Learned estimates of DFT results for real and hypothetical materials (not simulated directly).

SiGe(001) with an Au2Pb overlayer was studied in ML-r²SCAN, where its interfacial energy γ equals 0.4 J/m².
CdS(10-10) with a Cr3Si overlayer was studied in ML-r²SCAN, where its interfacial energy γ equals 1.8 J/m².
Within ML-r²SCAN, AlGaN2(0001) with a CrCo2Ga overlayer is found to have an interfacial energy γ of 2.3 J/m².
LaGa2 on CdSe(000-1) was studied in ML-r²SCAN, where its interfacial energy γ equals -1.0 J/m².
BeTe(001) with a Mg3La overlayer was studied in ML-r²SCAN, where its interfacial energy γ equals -0.9 J/m².
Within ML-r²SCAN, CoGa3 on GaAs(001) is found to have an interfacial energy γ of 0.9 J/m².
Si(001) with a RhSn2 overlayer, with segregated Pt was studied in ML-r²SCAN, where its interfacial energy γ equals 0.4 J/m².
Within ML-r²SCAN, diamond(110) with a WIr overlayer is found to have an interfacial energy γ of 4.3 J/m².
InGaP2(001) with a La overlayer was studied in ML-r²SCAN, where its interfacial energy γ equals -3.9 J/m².
Cd2SeTe(110) with a NbZn3 overlayer was studied in ML-r²SCAN, where its interfacial energy γ equals 1.0 J/m².
CdS(000-1) with a NbPd3 overlayer was studied in ML-r²SCAN, where its interfacial energy γ equals 0.7 J/m².
Within ML-r²SCAN, β-Ga2O3(001) with a Ru2B3 overlayer is found to have an interfacial energy γ of 1.3 J/m².
Ga2AsSb(001) with a Cr3Ga overlayer was studied in ML-r²SCAN, where its interfacial energy γ equals 1.6 J/m².
O-terminated diamond(110) with a RhSb overlayer was studied in ML-r²SCAN, where its interfacial energy γ equals 2.0 J/m².
Within ML-r²SCAN, GaP(001) with a RuB2 overlayer is found to have an interfacial energy γ of 1.5 J/m².
Si(111) with a Ti3Ga overlayer was studied in ML-r²SCAN, where its interfacial energy γ equals 0.0 J/m².
Ti3Sb on Si(110), with segregated Se was studied in ML-r²SCAN, where its interfacial energy γ equals -0.2 J/m².
AlSb(110) with a PdSi overlayer was studied in ML-r²SCAN, where its interfacial energy γ equals 0.4 J/m².
Ga2AsSb(001) with a WIr3 overlayer was studied in ML-r²SCAN, where its interfacial energy γ equals 1.1 J/m².
Hf2Cu on InAlP2(001) was studied in ML-r²SCAN, where its interfacial energy γ equals -0.4 J/m².
InP(110) with a Zr overlayer was studied in ML-r²SCAN, where its interfacial energy γ equals -2.5 J/m².
ZnS(001) with an AuGa2 overlayer was studied in ML-r²SCAN, where its interfacial energy γ equals 0.7 J/m².
GaAs(110) with a LaCu2 overlayer was studied in ML-r²SCAN, where its interfacial energy γ equals -1.1 J/m².
Within ML-r²SCAN, RuB2 on ZnTe(001) is found to have an interfacial energy γ of 1.7 J/m².
Within ML-r²SCAN, NiP on InGaP2(110) is found to have an interfacial energy γ of 1.1 J/m².
Within ML-r²SCAN, GaAs(001) with a WRh3 overlayer is found to have an interfacial energy γ of 0.7 J/m².
Within ML-r²SCAN, AlGaN2(000-1) with an Au3In overlayer is found to have an interfacial energy γ of 1.5 J/m².
AlGaN2(10-10) with a PdPb2 overlayer was studied in ML-r²SCAN, where its interfacial energy γ equals 1.9 J/m².
CdZnTe2(001) with a Pb overlayer was studied in ML-r²SCAN, where its interfacial energy γ equals 0.3 J/m².
Within ML-r²SCAN, CdZnTe2(001) with a WB2 overlayer is found to have an interfacial energy γ of 1.8 J/m².
GaN(10-10) with a VSi2 overlayer was studied in ML-r²SCAN, where its interfacial energy γ equals 2.0 J/m².
In2AsP(001) with a VH2 overlayer was studied in ML-r²SCAN, where its interfacial energy γ equals 1.0 J/m².